Estimated by a model fitted to DFT

According to estimated r2SCAN, Ta migration by the vacancy mechanism in CoSi2 (Fm-3m) (fluorite-type, on Si's site, paired with a vacancy of Si) has a hopping barrier for long-range diffusion of 2.23 eV.
At the ML-HSE06 level, substitutional Te on the Ge site and an extra Ge atom between lattice sites on neighbouring sites in diamond-cubic Ge (Fd-3m) shows a binding energy with the Fermi level at the valence band's top of -0.67 eV.
At the ML-HSE06 level, the nearest-neighbour pair of W on the Ca sublattice and C substituting for Ca in CaF2 (Fm-3m) (remark: shallow levels aren't counted) shows a -4/-5 thermodynamic level below the CBM of 0.33 eV.
At the surrogate HSE06 level, the nearest-neighbour pair of one K atom in place of a host Y atom and substitutional As on the Y site in cubic Y2O3 (Ia-3) (remark: shallow levels aren't counted) shows a +2/0 level below the conduction band minimum of 4.69 eV.
According to ML-estimated HSE06, the interstitial Cl atom carrying total charge +3 in HfSiO4 (zircon-type) has a migration enthalpy of 1.18 eV.
At the surrogate HSE06 level, vacancy-assisted Ba on Si sites (with V_Si) in charge state +2 in silicon shows a migration barrier of 2.39 eV.
According to surrogate HSE06, the Re_Al-Si_Al complex in θ-Al2O3 (C2/m) has a fixed-charge binding energy for Re_Al(+1) + Si_Al(+1) → Re_Al–Si_Al(+2) of -0.45 eV.
At the ML-HSE06 level, the nearest-neighbour configuration of La substituting for Hf and Li at a site normally held by Hf in monoclinic HfO2 shows an association energy for La_Hf(-1) + Li_Hf(0) → La_Hf–Li_Hf(-1) of 1.16 eV.
At the surrogate HSE06 level, the Al_Ge-V_Ge pair in zinc-blende SiGe (an ordered alloy) shows a binding energy of the neutral pair of 0.66 eV.
At the surrogate HSE06 level, C on the Si site next to C at a Si site in β-Si3N4 shows a defect-pair binding energy for C_Si(+1) + C_Si(+1) → C_Si–C_Si(+2) of 0.97 eV.
According to ML-estimated HSE06 hybrid DFT, an interstitial vanadium atom neighboring a Ga dopant on an O site in α-quartz GeO2 has a pair binding energy (Ga_O³⁺ + vanadium_i²⁺ ⇌ (Ga_O–vanadium_i)⁵⁺, isolated defects minus complex) of -1.52 eV.
At the ML-HSE06 level, a complex of Ag in place of one Zn atom and substitutional Sr on the Zn sublattice in wurtzite ZnO (P63mc) shows an energy released by the reaction Ag_Zn(+1) + Sr_Zn(0) → Ag_Zn–Sr_Zn(+1) of 0.09 eV.
According to ML-estimated HSE06, the Mg_Mo substitutional defect directly beside one Cl atom in place of a host S atom in bulk 2H-MoS2 (remark: shallow levels aren't counted) has a -1/-2 level relative to the VBM of 0.9 eV.
At the ML-r2SCAN level, vacancy-mediated C_P (V_P partner) in charge state 0 in GaP (F-43m) (zinc-blende) shows a long-range migration barrier of 2.65 eV.
According to ML-predicted HSE06, an interstitial Zr atom and F on the O sublattice side by side in monoclinic ZrO2 has a binding energy (positive if they attract) (F_O(0) + Zr_i(-1) + e⁻ → F_O–Zr_i(-2)) of 0.95 eV.
At the estimated HSE06 level, the O_As-W_In pair in In0.5Ga0.5As, with In and Ga in alternate (001) planes (the real alloy is mostly random) shows a binding energy evaluated at the conduction band's bottom of 0.47 eV.
At the ML-HSE06 level, interstitial H next to interstitial Na in 4H-SiC shows a binding energy (positive if they attract) (between neutral defects) of 2.84 eV.
At the ML-predicted HSE06 level, the Cl_O-Ni_i complex in c-In2O3 shows a complex binding energy for total charge +3 of -0.75 eV.
At the ML-predicted HSE06 level, a Ga_i interstitial beside Fe on the Ga site in wurtzite GaN (P63mc) shows a pair binding energy (Fe_Ga(0) + Ga_i(+2) → Fe_Ga–Ga_i(+2)) of 2.41 eV.
At the ML-predicted HSE06 level, interstitial Cl next to interstitial Cu in Si2N2O (Cmc21) shows a fixed-charge binding energy for Cl_i(0) + Cu_i(+1) → Cl_i–Cu_i(+1) of 0.83 eV.
According to ML-HSE06, a complex of Te substituting for O and a N atom at an interstitial site in bixbyite Sc2O3 has a neutral complex dissociation energy of 0.65 eV.
According to estimated HSE06, the first-neighbour pair formed by a single Si atom replacing Hf and an extra Li atom between lattice sites in Hf0.5Zr0.5O2 in hafnia's polar orthorhombic form, with Hf and Zr in alternate (001) planes (remark: shallow levels aren't counted) has a E_C − ε(+1/-1) of 0.81 eV.
According to ML-predicted HSE06, O on Ti's site next to a vacancy of O in anatase TiO2 (I41/amd) has a binding energy of the complex formed via O_Ti(0) + v_O(+2) → O_Ti–v_O(+2) of 0.82 eV.
According to ML-predicted HSE06, Lu on Sn's site next to N on O's site in alpha-SnO (remark: shallow levels aren't counted) has a transition level above valence band (-1/-2) of 0.45 eV.
According to ML-estimated HSE06, substitutional Sn on the W site next to a single P atom replacing W in 2H-WSe2 (remark: shallow levels aren't counted) has a 0/-1 level relative to the VBM of 0.29 eV.
According to surrogate HSE06, a N_O substitution next to Se at an O site in MgO (Fm-3m) has a binding energy at E_F = mid-gap of 0.03 eV.
According to ML-estimated HSE06, a nearest-neighbor pair of a P_B substitution and a Cl atom occupying a N site in h-BN (P63/mmc) has a binding energy (positive if they attract) (between neutral defects) of 3.15 eV.
According to ML-estimated HSE06, the Ni_Ga substitutional defect as a nearest neighbour of one Li atom in place of a host Ga atom in zinc-blende GaAs (remark: shallow levels aren't counted) has a transition level for -2/-3 relative to the VBM of 0.8 eV.
At the ML-predicted r2SCAN level, B atom at an interstitial site in the 0 charge state in SiO2 (α-quartz) shows a migration enthalpy of 2.1 eV.
According to estimated r2SCAN, Sb hopping via vacancies in NiSi2 (Fm-3m) (fluorite-type, on Ni's site, paired with a vacancy of Ni) has a migration energy of 3.41 eV.
According to surrogate r2SCAN, nickel migration by the interstitial mechanism in ZnS (F-43m) (zinc-blende, charge +2) has a kinetic barrier to long-range diffusion of 0.74 eV.
At the estimated r2SCAN level, Mn_i, q = +2 in AlN (P63mc) (wurtzite) shows a hopping barrier for long-range diffusion of 1.8 eV.